Properties predicted by machine learning (not first-principles results)

Compound, Symmetry, Method, Birefringence at long wavelengths
La4As2O4S5, P1, ML-r²SCAN shifted to the HSE06 gap, 0.130
C12H7Cl2NO6, Pc, ML-r²SCAN+rVV10 shifted to the HSE06 gap, 0.44
OsSnSe4, C2/m, ML-r²SCAN+rVV10 shifted to the HSE06 gap, 0.62
RbSb, P21/c, ML-r²SCAN+rVV10 shifted to the HSE06 gap, 0.48
Ba8Sn3GeTe16, P1, ML-r²SCAN+rVV10 shifted to the HSE06 gap, 0.083
Sr3GaRhO6, R-3c, ML-r²SCAN shifted to the HSE06 gap, 0.137
Bi2In4O9, P21/m, ML-r²SCAN+rVV10 shifted to the HSE06 gap, 0.044
Rb3Ba2Ni6As4O27, P63, ML-r²SCAN+U shifted to the HSE06 gap, 0.098
K2CrCl3F, Immm, ML-r²SCAN+U shifted to the HSE06 gap, 0.104
Bi2Al8O15, P-1, ML-r²SCAN shifted to the HSE06 gap + SOC, 0.064
SrAlAgTe3, P21/m, ML-r²SCAN+rVV10 shifted to the HSE06 gap, 0.137
USF4, R3m, ML-r²SCAN shifted to the HSE06 gap, 0.158
C10H10N2O8, P-1, ML-r²SCAN+rVV10 shifted to the HSE06 gap, 0.41
MgCdSe2, P3m1, ML-r²SCAN+rVV10 shifted to the HSE06 gap, 0.0233
Li2CuHg3Te3I3, Pna21, ML-r²SCAN+rVV10 shifted to the HSE06 gap, 0.111
Cs3IBr2, P-3m1, ML-r²SCAN+rVV10 shifted to the HSE06 gap, 0.0031
Rb2GeSi3O9, P63/m, ML-r²SCAN shifted to the HSE06 gap, 0.0138
C12H18ScClN3Se, P-1, ML-r²SCAN+rVV10 shifted to the HSE06 gap, 0.227
NdAgW2O8, C2/c, ML-r²SCAN shifted to the HSE06 gap, 0.081
TaP2NCl12, C2/c, ML-r²SCAN+rVV10 shifted to the HSE06 gap, 0.027
Ba4In2Se2Te5, P4/mbm, ML-r²SCAN+rVV10 shifted to the HSE06 gap, 0.108
Rb4Ca2SnAs4, Cc, ML-r²SCAN+rVV10 shifted to the HSE06 gap, 0.058
KCs2P, Pmmn, ML-r²SCAN+rVV10 shifted to the HSE06 gap, 0.166
Rb2K2ReO4, C2/m, ML-r²SCAN shifted to the HSE06 gap, 0.154
CsBiCl4, C2/m, ML-r²SCAN+rVV10 shifted to the HSE06 gap, 0.061
BaCu(SeO3)2, C2/c, ML-r²SCAN shifted to the HSE06 gap, 0.149
PbSbO2Br, Cmcm, ML-r²SCAN shifted to the HSE06 gap, 0.098
HgCePbBr6, P312, ML-r²SCAN+rVV10 shifted to the HSE06 gap, 0.062
K2As4O11, C2/m, ML-r²SCAN shifted to the HSE06 gap, 0.031
Y2SnI2, R-3m, ML-r²SCAN+rVV10 shifted to the HSE06 gap, 1.04
Ta3W(PO4)6, P1, ML-r²SCAN+U shifted to the HSE06 gap, 0.0258
ZnGa2TeSe3, P1, ML-r²SCAN+rVV10 shifted to the HSE06 gap, 0.037